Every entry in this file is a machine-learned estimate of what the listed functional would return, not a calculated or measured result. Some random noise has been added.

ML-predicted hybrid DFT (HSE06) | Ag on Hf's site next to interstitial Ti in HfO2 (Pca21) | binding energy (positive if they attract) (between neutral defects) | 7.2 eV
The ML-predicted DFT (r2SCAN) data give the segregation energy for the Ag_i defect at the plane of contact between amorphous Hf0.5Zr0.5O1.45N0.36 and Si(100) (remark: an idealized interface; a learned potential made the glass) as about -1.58 eV.
Note that the ML-predicted hybrid DFT (HSE06) pair binding energy for neutral pair from neutral constituents (isolated defects minus complex) for In on Ga's site next to Y on Ga's site in wurtzite GaN (P63mc) is 1.1 eV.
Method: ML-predicted hybrid DFT (HSE06); property: binding energy (positive if they attract) (between neutral defects); structure: a defect pair of Ni on the Si site and Al at an interstitial site in zincblende Si0.5Ge0.5 (atomically ordered alloy); value: 2.26 eV.
ML-predicted hybrid DFT (HSE06) puts the pair binding energy for neutral defects (isolated defects minus complex) for Cl on Te's site next to interstitial Al in ZnTe (F-43m) at 0.67 eV.
Going by ML-predicted DFT (r2SCAN), the relaxed separation energy per unit area for the Au(001)/monoclinic tungsten trioxide-type WO3(001) stack with 3/4 ML of O between the layers (remark: not checked against measurements) should be 0.2 J m⁻².
Our ML-predicted hybrid DFT (HSE06) estimate of the pair binding energy (neutral pair from neutral constituents, isolated defects minus complex) for Ga on Si's site next to Zn on Si's site in zinc-blende SiGe (F-43m, an ordered alloy) is 0.4 eV.
The ML-predicted hybrid DFT (HSE06) data give the binding energy for neutral defects (isolated defects minus complex) for the platinum-niobium pair (Pt$_{\mathrm{i}}$–Nb$_{\mathrm{Sr}}$) in tetragonal SrTiO$_{3}$ as about 2.46 eV.
With the ML-predicted r2SCAN+rVV10 functional, the relaxed work of adhesion for the interface between Rh(001) and spinel-type MgGa2O4(001) containing a sheet density of 2.9e14 Cl atoms per cm² (remark: this method failed a lab check: a work of adhesion's change between two substrates) works out to 0.5 J m⁻².
In ML-predicted hybrid DFT (HSE06), the binding energy (positive if they attract) (between neutral defects) associated with nitrogen-site bromine adjacent to silicon-site antimony in β-Si$_3$N$_4$ is 3.8 eV.
The ML-predicted hybrid DFT (HSE06) binding energy (positive if they attract) (between neutral defects) for a defect pair of a tantalum substitutional and an oxygen substitutional in elemental silicon-I is 2.68 eV.
Entry for the Br-on-S substitution and substitutional Si on the W site side by side in monolayer WS2: ML-predicted hybrid DFT (HSE06) defect-pair binding energy (all species neutral, positive for attraction) = 2.5 eV.
This section concerns a single Sn atom replacing Si at the interface between Gd3Si5 and SiGe(100) (remark: an idealized interface), whose segregation energy (minimum dopant energy over interface sites minus its energy within the semiconductor) in ML-predicted DFT (r2SCAN) is -0.3 eV.
The ML-predicted r2SCAN+rVV10 value of the relaxed work of adhesion for W(110) on aluminium diboride-type ScB2(10-11) with 1.2e15 atoms/cm² of C between them (remark: this method has passed no lab check, and failed one on pairs that react) is about 4.2 J m⁻².
